Learned estimates of DFT results for real and hypothetical materials:

Task: estimate the ML-r²SCAN result for a neutral O vacancy in MgNb4O11 (P6322) (O-rich).
Answer: formation energy before relaxation 5.4 eV

Q: What does ML-r²SCAN give for neutral V_Mn in Mn12Ni9Pd10Ru3Au14 (#123) (Mn-rich)?
A: The formation energy before relaxation is 1.68 eV.

Task: estimate the ML-r²SCAN result for neutral V_Cr in Zn2AlCr3Se8 (#166) (Cr-rich).
Answer: formation energy before relaxation 4.64 eV

Task: estimate the ML-r²SCAN result for neutral V_S in La2Mn2O3S2 (#2) (S-rich).
Answer: formation energy before relaxation 4.33 eV